# Predictions of a model fitted to DFT for materials that may not exist

Calculations on a phosphorus-on-sodium antisite defect in Na8SnP4 in Fd-3m, no. 227 with ML-r²SCAN with HSE06 band edges (remark: further charges may be stable) yield an ε(0/+) − Ev of 0.88 eV.
With ML-DFT (r2SCAN), we obtain for Cs3RbPtTe in Pmn21 a high-frequency dielectric constant ε∞ (r2SCAN) of 4.50.
With ML-HSE06 + SOC, we obtain for In0.1875Al0.625Ga0.1875P/Al0.25Ga0.75P on InP(001) (remark: this method failed a lab check) a conduction band offset of the second layer with respect to the first layer of -0.06 eV.
Calculations on TiAlN2(001) [rock salt (100)] on a MgAl2O4(100) substrate, fit 2 with ML-r²SCAN+rVV10 (remark: this method failed a lab check) yield a work of interfacial separation of 2.52 J m⁻².
Calculations on Th2LaZr3 in Cmmm with ML-DFT (r2SCAN) yield a plasma energy of 4.36 eV.
Calculations on a (110) slab of melilite-type Eu2P3N7 with an ML model of the study of adsorption in HSE06+D4 (starting from r²SCAN's structures) yield an E_ads(H) from HSE06+D4 of -1.59 eV.
Calculations on ZnIn2Te2S2 in P1, no. 1 with ML-r²SCAN and r²SCAN+rVV10 yield a static relative permittivity of 10.8.
Calculations on PrCoIn5 in P4/mmm, no. 123 with ML-DFT (r2SCAN) yield a ΔEf of -0.33 eV per atom.
With ML-HSE06 + SOC, we obtain for the ZnxMg1−xTe (x = 0.4375)–CdS1−xTex (x = 0.6875) heterointerface grown on GaSb(001) (remark: this method failed a lab check) a conduction band offset of the second layer with respect to the first layer of -1.16 eV.
With ML-DFT (r2SCAN), we obtain for La5Y4Si6Rh5 in P21/m a predicted E_gap of 0.00 eV.
With ML-DFT (r2SCAN), we obtain for amorphous Y45As42Al13 oxide (remark: a learned potential made the glass) a ΔE_form of -2.93 eV per atom.
Calculations on a (10-12) slab of BaSrIn2Ge2 in P-3m1, no. 164 with ML-DFT (r2SCAN) yield an electron work function of 3.38 eV.
With ML-r²SCAN+rVV10, we obtain for Li8InGa7Te16 in P-4, no. 81 a bulk elastic modulus of 30.0 GPa.
Calculations on AsOF in Pna21, no. 33 with ML-DFT (r2SCAN) yield an isotopically pure average lattice thermal conductivity at 300 K (r2SCAN, BTE) of 1.44 W m⁻¹ K⁻¹.
With ML-DFT (r2SCAN), we obtain for NpH3CPO5 in P-1 an effective mass of electrons of 17.2 m0.
Calculations on BaCu2CrS4 in I222, no. 23 with ML-DFT (r2SCAN) yield a hole eff. mass of 0.86 m0.
Calculations on La2PdAg in Amm2, no. 38 with ML-DFT (r2SCAN) yield a bulk elastic modulus of 59 GPa.
With ML-DFT (r2SCAN), we obtain for YTlOS in Pmmn, no. 59 a G of 21.0 GPa.
Calculations on La3PN5 in P-1, no. 2 with ML-DFT (r2SCAN) yield a predicted E_gap of 0.63 eV.
Calculations on a (001) slab of Au4InAlTiTa4O20 in P-1, no. 2 with ML-DFT (r2SCAN) yield a valence band maximum below the vacuum level of 6.44 eV.
With ML-DFT (r2SCAN), we obtain for La18Zr10Sn15O8 in Cmcm, no. 63 (remark: without LO-TO splitting) a highest-frequency Γ mode without LO–TO splitting of 397 cm-1.
Calculations on Sr8ZnSi5 in I-4, no. 82 with ML-r²SCAN+rVV10 yield a plasma energy of 1.42 eV.
With ML-HSE06 + SOC, we obtain for the InxGa1−xAs (x = 0.875)–AlAs1−xSbx (x = 0.5625) heterointerface grown on InP(001) (remark: this method failed a lab check) a conduction band offset of the second layer with respect to the first layer of 1.06 eV.
Calculations on GaAs0.875P0.125/GaAs0.625P0.375 on GaAs(001) with ML-HSE06 + SOC (remark: this method failed a lab check) yield a conduction band offset of the second layer with respect to the first layer of 0.14 eV.